A machine-learned model estimated all of the following values to approximate the stated functional; they are not calculations or measurements. Some random noise has been added.

Checked the surrogate HSE06 pair binding strength (energy by which the neutral pair lies below its separate neutral constituents) for the 1NN complex of the Co interstitial with Cr on the Si sublattice in SiGe, ordered as zinc blende (the real alloy is random) and got 1.9 eV.
The surrogate r2SCAN data give the relaxed work of separation (impurity left on the energetically preferred surface) for In(101) in contact with tetragonal zirconia-type HfO2(001) across an interface containing an amount of F equivalent to 1/4 ML (remark: not checked against measurements) as 0.8 J/m².
In the case of an interstitial Cl atom at the interface between NiSi2 (fluorite type) and Ge(111) (remark: an idealized interface), the segregation energy (negative when the best interface site is more stable than a site inside the semiconductor) from surrogate r2SCAN is -0.44 eV.
The segregation energy (negative when the best interface site is more stable than a site inside the semiconductor) obtained with surrogate r2SCAN for an interstitial Ni atom at the SiGe(001) face beneath a layer of ScSi (remark: an idealized interface) is about -1.94 eV.
The pair binding strength (energy by which the neutral pair lies below its separate neutral constituents) obtained with surrogate HSE06 for the first-neighbour pair formed by interstitial Mo and Cl at a site normally held by O in GeO2 (P3121) is -0.83 eV.
